Compound  Space group  Case  Method  Remark  (-/0) acceptor level above the valence band [eV]
hafnium pyroarsenate  C2/c, #15  silicon-for-hafnium substitution (Si_Hf)  ML-hybrid DFT (HSE06)  further charges may be stable  4.83
YAl7N8  Cm, #8  magnesium-for-aluminum substitution (Mg_Al)  ML-r2SCAN with HSE06 band edges  further charges may be stable  1.01
AgInGeS4  I-4  Ge on In's site  ML-r2SCAN+rVV10 with HSE06 band edges  further charges may be stable  1.96
brownmillerite Sr2ScGaO5  -  carbon-for-oxygen substitution (C_O)  ML-DD-RSH-CAM  further charges may be stable  3.61
NiTiO3  Pnnm  Re on O's site  ML-r2SCAN with HSE06 band edges  further charges may be stable  2.76
copper zinc tin sulphide  I-4, #82  chromium-for-tin substitution (Cr_Sn)  ML-r2SCAN with HSE06 band edges  further charges may be stable  0.93
Ge2OSe  R3m  Cl on O's site  ML-DD-RSH-CAM  further charges may be stable  1.08
Au2O(SeO3)2  Pba2, #32  oxygen vacancy (V_O)  ML-DD-RSH-CAM  further charges may be stable  2.90
Ga7AlSi8O28  P1  Si on Ga's site  ML-r2SCAN with HSE06 band edges  further charges may be stable  5.50
BaCu2GeS4  P3121, #152  potassium-for-barium substitution (K_Ba)  ML-r2SCAN with HSE06 band edges  further charges may be stable  0.13
Y3ONS2  C2/m, monoclinic  manganese-on-yttrium substitution  ML-r2SCAN with HSE06 band edges  further charges may be stable  1.75
HfSb2Se4S  P-1, #2  antisite selenium on the sulfur sublattice (Se_S)  ML-r2SCAN+rVV10 with HSE06 band edges  further charges may be stable  1.44